Rough figures, taken from calculations and perturbed at random

monoclinic ZrO2, N on O's site next to Y on Zr's site by approximate HSE06 => binding energy associated with N_O(+5) + Y_Zr(-1) → N_O–Y_Zr(+4) 1.11 eV
monoclinic HfO2, N occupying one O site adjacent to one Li atom in an interstitial position by approximate HSE06 => binding energy (positive if they attract) (between neutral defects) 3.66 eV
wurtzite GaN, Cd substituting for Ga and Ca at a site normally held by Ga on neighbouring sites by approximate HSE06 => energy lowering upon pairing, Ca_Ga(0) + Cd_Ga(-1) → Ca_Ga–Cd_Ga(-1) 0.12 eV
bixbyite In2O3, single Mo atom replacing In in the first coordination shell of a single C atom replacing O by approximate HSE06 (remark: a level of C_O–Mo_In may be missing) => association energy for C_O(+2) + Mo_In(+1) → C_O–Mo_In(+3) 0.79 eV
theta-Al2O3 in C2/m, 1NN complex of a single F atom replacing O with the Mg-on-Al substitution by approximate HSE06 => binding energy (positive if they attract) (F_O(-1) + Mg_Al(-1) → F_O–Mg_Al(-2)) 0.03 eV
InGaZnO4 in P2/m, first-neighbour pair formed by a single N atom replacing O and one F atom in an interstitial position, an ordered alloy by approximate HSE06 (remark: N_O–F_i(+2) can rearrange into a lower defect; N_O–F_i can rearrange into a lower defect; the host may rearrange around N_O(+3); N_O(+3) may not be converged; F_i can rearrange into a lower defect) => reaction energy gain for N_O(+3) + F_i(-1) → N_O–F_i(+2) 1.75 eV
Hf0.5Zr0.5O2 in hafnia's polar orthorhombic form, with Hf and Zr in alternate (001) planes, C_O-Sr_Hf complex by approximate HSE06 => binding energy (positive if they attract) (C_O(+1) + Sr_Hf(-2) → C_O–Sr_Hf(-1)) 1.46 eV
beta-Si3N4, C on N's site next to P on Si's site by approximate HSE06 => binding energy (positive if they attract) (C_N(+1) + P_Si(+1) → C_N–P_Si(+2)) -0.04 eV
4H-SiC, gallium at a silicon site beside chlorine in place of one carbon atom by approximate HSE06 => binding energy evaluated at mid-gap 2.06 eV
bixbyite Y2O3, substitutional F on the O site and Si at a site normally held by Y on neighbouring sites by approximate HSE06 => E_B (neutral) 1.72 eV
hexagonal BN, B_N substitution paired with an O_N substitution by approximate HSE06 => energy gain upon B_N(0) + O_N(+1) → B_N–O_N(+1) 0.46 eV
zinc-blende AlAs, first-neighbour pair formed by C substituting for As and a single Al vacancy by approximate HSE06 (remark: C_As–v_Al(0) can rearrange into a lower defect; C_As–v_Al can rearrange into a lower defect; v_Al can rearrange into a lower defect) => neutral complex dissociation energy 0.22 eV
β-Ga2O3, complex of S at an O site and a V_Ga vacancy by approximate HSE06 (remark: S_O–v_Ga(+5) may not be converged; S_O–v_Ga can rearrange into a lower defect; S_O(+4) may not be converged; the host may rearrange around S_O(+4); v_Ga(+2) can rearrange into a lower defect; the host may rearrange around v_Ga(+2); v_Ga can rearrange into a lower defect) => Fermi-level-dependent binding energy at the host's own trapped hole's level 7.01 eV
wurtzite AlN in P63mc, Ge on Al's site next to interstitial H by approximate HSE06 => binding energy (positive if they attract) (Ge_Al(+1) + H_i(+1) → Ge_Al–H_i(+2)) -0.16 eV
2H-MoS2 in P63/mmc, C substituting for S immediately neighbouring one O atom in place of a host S atom by approximate HSE06 (remark: C_S–O_S(-1) has its parts in two layers) => charge-conserving binding energy for C_S(-1) + O_S(0) → C_S–O_S(-1) 0.36 eV
ZnTe in F-43m, Cl_Te-V_Te complex by approximate HSE06 (remark: the host may rearrange around Cl_Te–v_Te(+1); v_Te can rearrange into a lower defect) => binding energy (positive if they attract) (Cl_Te(+1) + v_Te(0) → Cl_Te–v_Te(+1)) 0.21 eV
zinc-blende CdTe in F-43m, Ga on the Cd sublattice and Ga substituting for Cd on neighbouring sites by approximate HSE06 => binding energy (positive if they attract) (between neutral defects) 0.05 eV